Formula  Symmetry  System  Theory  Remark  Result
glassy Hf0.63Mg0.26Si0.11O1.74  -  -  ML-r2SCAN with HSE06's shift  a learned potential made the glass; this method failed a lab check  estimated optical band gap Eg from the Tauc plot 5.7 eV
NaYV3Cu2Sn3O16  I4/mmm, tetragonal  absolute temperature 300 K  ML-r2SCAN+U  -  κ_lat without phonon-isotope scattering 2.3 W/m-K
CaBGa3O7  Cmm2  O vacancy  ML-HSE06  further charges may be stable  trap level Et − Ev (1+/0) 2.9 eV
glassy Te0.39Ge0.29As0.16Sb0.16  -  -  ML-r2SCAN+rVV10  a learned potential made the glass  modulus of elasticity in tension 28 GPa
Ca3Au2Si3  Cmcm, orthorhombic  -  ML-r2SCAN, quasi-harmonic to first order  -  mean linear thermal expansion coefficient at 300 K from r2SCAN 15 10⁻⁶/K
Rh2Ge deposited on ZnO(10-10)  -  -  ML-r2SCAN  -  interfacial energy 1.4 J/m2
C16H16O3  P-1, triclinic  (010) facet, from the bulk band edges  ML-HSE06  -  E_vac − E_VBM 5.6 eV
amorphous Cu57Ta29Si14 oxide  -  -  ML-r2SCAN+rVV10  a learned potential made the glass  modulus of elasticity in tension 79 GPa
CaCu2S2  R-3, rhombohedral  (01-12) facet  ML-BEEF-vdW, on RPBE's structures  -  energy of adsorption Ead of oxygen at the BEEF-vdW level 1.4 eV
amorphous SiO2/HfO2 with an oxide layer of 75% P and 25% Tl  -  -  ML-r2SCAN  a learned potential made the glass; this method failed a lab check; the HfO2 is largely crystalline  Vth shift -0.81 V
iron rhodium  Fmmm, orthorhombic  -  ML-r2SCAN  without LO-TO splitting  maximum zone-center phonon frequency (no LO-TO splitting) 252 cm⁻¹
Ca5Ga6O14  P21/c, monoclinic  Si substitutional on Ga  ML-HSE06  further charges may be stable  trap level Et − Ev (1+/0) 4.9 eV
Sc3AgGa2  P-3m1, trigonal  (01-12) facet  ML-r2SCAN  -  work function Φ 3.9 eV
LaSnAu  Cmcm, orthorhombic  (130) facet  ML-RPBE  -  RPBE ΔE_ads(*O) -1.7 eV
SmMg2Al2  I4/mmm, tetragonal  (001) facet  ML-r2SCAN  -  γ_surf 1.1 J/m2
Sr2Ge2Se5  P21/c, monoclinic  P substitutional on Se, at the defect's most favorable μ limit  ML-r2SCAN+rVV10 with HSE06 band edges  further charges may be stable  formation energy ΔEf with the Fermi level at the center of the bandgap 1.0 eV